ML estimates for possibly hypothetical materials

Calculations on Ba2Sr5Ca2Si2Rh4 (space group No. 8) with ML-DFT-r2SCAN yield a R at λ = 650 nm of 47 %.
With ML-DFT-r2SCAN, we obtain for Rb2Ni6GaGe (space group R-3m) a R at λ = 650 nm of 54 %.
With ML-DFT-r2SCAN, we obtain for Zr2AgIn2 (space group No. 12) a R at λ = 650 nm of 51 %.
Calculations on Co3B (space group Pnma) with ML-DFT-r2SCAN yield a R at λ = 650 nm of 62 %.
With ML-DFT-r2SCAN, we obtain for PtRu2 (space group No. 63) a R at λ = 650 nm of 74 %.
With ML-DFT-r2SCAN, we obtain for BaSc4Cu5 (space group No. 123) a R at λ = 650 nm of 48 %.
With ML-DFT-r2SCAN, we obtain for MnVB4 (space group Immm) a R at λ = 650 nm of 55 %.
Calculations on Mn3Ga2Mg2 (space group C2/m) with ML-DFT-r2SCAN yield a R at λ = 650 nm of 56 %.
Calculations on Y3Sb2Zn9 (space group No. 71) with ML-DFT-r2SCAN yield a R at λ = 650 nm of 58 %.
Calculations on CaTaAu2 (space group P4/mmm) with ML-DFT-r2SCAN yield a R at λ = 650 nm of 52 %.
With ML-DFT-r2SCAN, we obtain for Zr2NiCuGa4 (space group No. 38) a R at λ = 650 nm of 53 %.
With ML-DFT-r2SCAN, we obtain for LaIr4B4 (space group No. 137) a R at λ = 650 nm of 51 %.
Calculations on Y4SnSSe2 (space group No. 216) with ML-r2SCAN+rVV10 yield a R at λ = 650 nm of 33 %.
With ML-DFT-r2SCAN, we obtain for CeRh3Mn2 (space group No. 191) a R at λ = 650 nm of 63 %.
With ML-DFT-r2SCAN, we obtain for NbPdGa2 (space group No. 59) a R at λ = 650 nm of 53 %.
Calculations on Ti4Ru3Rh (space group No. 47) with ML-DFT-r2SCAN yield a R at λ = 650 nm of 55 %.
Calculations on Mg15Sc5Si2Bi4W6 (space group P31m) with ML-r2SCAN+rVV10 yield a R at λ = 650 nm of 52 %.
With ML-DFT-r2SCAN, we obtain for Zn4Pt5 (space group No. 139) a R at λ = 650 nm of 63 %.
With ML-DFT-r2SCAN, we obtain for BaZn2GeAs (space group No. 107) a R at λ = 650 nm of 44 %.
Calculations on MnSb3TeAs3 (space group I-42m) with ML-DFT-r2SCAN yield a R at λ = 650 nm of 54 %.
Calculations on YMn2Sn2C (space group No. 123) with ML-DFT-r2SCAN yield a R at λ = 650 nm of 51 %.
Calculations on BaRhPtGa2 (space group No. 119) with ML-DFT-r2SCAN yield a R at λ = 650 nm of 56 %.
With ML-DFT-r2SCAN, we obtain for Pd2Rh2BiGa3 (space group No. 38) a R at λ = 650 nm of 57 %.
With ML-DFT-r2SCAN, we obtain for RaCa3Tm3Al9Ni8 (space group No. 160) a R at λ = 650 nm of 54 %.
With ML-DFT-r2SCAN, we obtain for SrHfZrNi2 (space group No. 119) a R at λ = 650 nm of 49 %.
Calculations on Ta7TiV5MoPd2 (space group R-3m) with ML-DFT-r2SCAN yield a R at λ = 650 nm of 62 %.
With ML-DFT-r2SCAN, we obtain for Sr2Zr4Sc3Ir4Pt2 (space group No. 99) a R at λ = 650 nm of 50 %.
Calculations on Zr14Ni2P7C8 (space group No. 204) with ML-DFT-r2SCAN yield a R at λ = 650 nm of 46 %.
With ML-DFT-r2SCAN, we obtain for AgZn5Ni2 (space group No. 55) a R at λ = 650 nm of 54 %.
With ML-DFT-r2SCAN, we obtain for Ta2V3Ni5 (space group No. 12) a R at λ = 650 nm of 59 %.
With ML-DFT-r2SCAN, we obtain for Y3HfSn2Bi2P4 (space group P4mm) a R at λ = 650 nm of 47 %.
Calculations on In12Ni3Ag6Sn (space group No. 187) with ML-DFT-r2SCAN yield a R at λ = 650 nm of 75 %.